Values estimated by a neural network (not simulated directly):

CsBrO$_4$ (Pnma) / ML-r2SCAN / incompressibility 14.9 GPa
InGaNi$_4$Se$_3$S$_3$ (Cm) / ML-r2SCAN / estimated VBM–CBM gap 0.00 eV
Ta (Im-3m), dilute Mn solute / ML-r2SCAN / solution energy relative to the elemental solute 0.27 eV
Ga$_2$Te$_5$ bilayer / ML-r²SCAN+rVV10 (remark: this method failed a lab check) / separation energy per unit area 0.280 J/m²
MgF$_2$ (P4$_2$/nmc) / ML-HSE06 / estimated VBM–CBM gap 9.19 eV
I-42d CuAlSe2(103) on Fm-3m PoO2(110) / ML-r²SCAN+rVV10 with HSE06 band edges / band offset VBM(CuAlSe$_2$) − VBM(PoO$_2$) 1.75 eV
Pt$_6$Zn$_5$Si (Immm) / ML-r2SCAN / estimated VBM–CBM gap 0.00 eV
film of ZrRh$_3$(100) (Pm-3m) on MoTe$_2$(0001) (P6$_3$/mmc) / ML-r²SCAN+rVV10 with HSE06 band edges (remark: this method failed a lab check) / n-type barrier height 0.44 eV
4H-SiC(000-1)–V$_3$Rh interface / ML-r2SCAN / areal energy density of the interface 1.74 J/m²
Ba$_2$Mn$_4$CoSb$_3$O$_{15}$ (P-62m) / ML-r²SCAN+U / conduction-band effective mass 0.75 m₀
film of NbN(100) (Fm-3m) on AgGaSe$_2$(110) (I-42d) / ML-r²SCAN+rVV10 with HSE06 band edges (remark: this method failed a lab check) / n-type barrier height 0.38 eV
GaN(000-1)–Nb$_3$Sn interface / ML-r2SCAN / areal energy density of the interface 0.50 J/m²